Estimates from a network trained on simulations for known or invented materials (not calculations):

Hf in Ni at 850 K was studied in ML-DFT-r2SCAN, where its GB segregation free energy equals -0.9 eV. Within ML-DFT-r2SCAN, barium in titanium at 800 K is found to have a GB segregation free energy of -0.6 eV. Within ML-DFT-r2SCAN, Ga in Al at 550 K is found to have a GB segregation free energy of -0.2 eV. N in Al at 750 K was studied in ML-DFT-r2SCAN, where its GB segregation free energy equals -0.3 eV. Within ML-DFT-r2SCAN, In in Mo at 500 K is found to have a GB segregation free energy of -0.9 eV. Within ML-DFT-r2SCAN, phosphorus in nickel at 800 K is found to have a GB segregation free energy of -1.0 eV. Hg in Rh at 550 K was studied in ML-DFT-r2SCAN, where its GB segregation free energy equals -0.7 eV. Within ML-DFT-r2SCAN, nitrogen in platinum at 550 K is found to have a GB segregation free energy of -0.4 eV. magnesium in copper at 850 K was studied in ML-DFT-r2SCAN, where its GB segregation free energy equals -0.4 eV. nitrogen in aluminum at 450 K was studied in ML-DFT-r2SCAN, where its GB segregation free energy equals -0.4 eV. technetium in copper at 800 K was studied in ML-DFT-r2SCAN, where its GB segregation free energy equals -0.3 eV. Within ML-DFT-r2SCAN, zirconium in molybdenum at 900 K is found to have a GB segregation free energy of -0.6 eV. Within ML-DFT-r2SCAN, rhodium in ruthenium at 500 K is found to have a GB segregation free energy of -0.2 eV. Within ML-DFT-r2SCAN, manganese in palladium at 850 K is found to have a GB segregation free energy of 0.0 eV. molybdenum in aluminum at 550 K was studied in ML-DFT-r2SCAN, where its GB segregation free energy equals -0.3 eV. Within ML-DFT-r2SCAN, lithium in rhodium at 400 K is found to have a GB segregation free energy of -0.3 eV. Within ML-DFT-r2SCAN, platinum in aluminum at 550 K is found to have a GB segregation free energy of -0.6 eV. Within ML-DFT-r2SCAN, zirconium in ruthenium at 700 K is found to have a GB segregation free energy of -0.6 eV. tungsten in aluminum at 750 K was studied in ML-DFT-r2SCAN, where its GB segregation free energy equals -0.3 eV. lead in ruthenium at 800 K was studied in ML-DFT-r2SCAN, where its GB segregation free energy equals -1.0 eV. Within ML-DFT-r2SCAN, hydrogen in nickel at 500 K is found to have a GB segregation free energy of -0.3 eV. platinum in aluminum at 800 K was studied in ML-DFT-r2SCAN, where its GB segregation free energy equals -0.6 eV. Within ML-DFT-r2SCAN, S in W at 600 K is found to have a GB segregation free energy of -2.9 eV. Within ML-DFT-r2SCAN, chlorine in tungsten at 700 K is found to have a GB segregation free energy of -2.8 eV.